Estimates for ideal, clean interfaces

ZrSi(010) (Cmcm)/La₂O₃(0001) (P3̄m1) junction; surrogate r²SCAN+rVV10 (remark: this method failed a lab check: work of separation); ideal work of separation: 1.2 J/m²
RbI(100) (Fm3̄m)/CuSbS₂(100) (Pnma) junction; surrogate r²SCAN+rVV10; ideal work of separation: 0.2 J/m²
MnAs(101̄0) (P6₃/mmc)/Pd₄Se(110) (P4̄2₁c) junction; surrogate r²SCAN+rVV10; ideal work of separation: 2.5 J/m²
I4/mmm NbGa3(101) on Pm-3n Nb3Au(100); surrogate r²SCAN+rVV10; ideal work of separation: 3.8 J/m²
ScNi₂(110) (Fd3̄m)/MgNb₂O₆(010) (Pbcn) junction; surrogate r²SCAN+rVV10 (remark: this method failed a lab check: work of separation); ideal work of separation: 2.1 J/m²
Fm-3m TiN(100) on P42/mnm FeF2(001); surrogate r²SCAN+rVV10 (remark: this method failed a lab check: work of separation); ideal work of separation: 1.5 J/m²
LaNi₂(100) (Fd3̄m)/LaAlO₃(110) (Pm3̄m) junction; surrogate r²SCAN+rVV10 (remark: this method failed a lab check: work of separation); ideal work of separation: 1.5 J/m²
film of Pb(001) on Nb₂O₅(111) (B-type pentoxide type); surrogate r²SCAN+rVV10 (remark: this method failed a lab check: a work of adhesion's change between two substrates); ideal work of separation: 0.4 J/m²